{"compound": "anhydrous borax(010) surface", "space_group": "P-1, No. 2", "system": "from the bulk band edges", "method": "ML-r2SCAN+U", "IP [eV]": 6.48}
{"compound": "BaVO4(001) surface", "space_group": "I41/a, No. 88", "system": "from the bulk band edges", "method": "ML-DFT-HSE06", "IP [eV]": 7.39}
{"compound": "MgNbWO6(010) surface", "space_group": "P21212, No. 18", "system": "from the bulk band edges", "method": "ML-DFT-HSE06", "IP [eV]": 5.31}
{"compound": "SrCa3Br8", "space_group": "R-3m", "system": "(10-17) surface, from the bulk band edges", "method": "ML-DFT-HSE06", "IP [eV]": 7.65}
{"compound": "K2Pd3O4", "space_group": "Immm", "system": "(011) surface, from the bulk band edges", "method": "ML-DFT-r2SCAN", "IP [eV]": 3.34}
{"compound": "CuBeGaSe3(001) surface", "space_group": "Cc, No. 9", "system": "from the bulk band edges", "method": "ML-DFT-r2SCAN", "IP [eV]": 5.10}
{"compound": "C18H28Br4N4O10Se2Zn", "space_group": "P-1", "system": "(010) surface, from the bulk band edges", "method": "ML-r2SCAN+rVV10", "IP [eV]": 5.95}
{"compound": "Cd5TeSe4", "space_group": "P-4m2", "system": "(212) surface, from the bulk band edges", "method": "ML-DFT-HSE06", "IP [eV]": 5.90}